Rough figures, taken from calculations and perturbed at random

Calculations on a C antisite on the Si site complexed with a substitutional Mg impurity at the Si site in 4H-SiC [#186] with approximate HSE yield an E_b for C_Si⁰ + Mg_Si⁺ ⇌ (C_Si-Mg_Si)⁺ (isolated defects minus complex) of 0.24 eV.
With approximate HSE, we obtain for a substitutional C impurity at the N site complexed with a N vacancy in wurtzite GaN a (2+/0) transition level above the valence band of 0.66 eV.
With approximate HSE, we obtain for a substitutional Al impurity at the Hf site complexed with a substitutional Sc impurity at the Hf site in hafnium oxide HfO2 [#29] (remark: the host may rearrange around Al_Hf–Sc_Hf(0)) an E_b for neutral defects (isolated defects minus complex) of 1.54 eV.